Compound; Space group; Theory; Result
Sr3Mn3Al2Si3; Cmmm; ML-r2SCAN meta-GGA; vibrational free energy (100 K) 32 meV/atom
Si6ZnGa; Pmm2; ML-r2SCAN meta-GGA; reflectance (450 nm) 46 %
Fm-3m ZrN(100) on F-43m YNiSb(110), fit 2; -; ML-r2SCAN+rVV10; interface dipole -1.4 eV
W26S53; Pm; ML-r2SCAN meta-GGA; hole polaron mass 0.9 m_e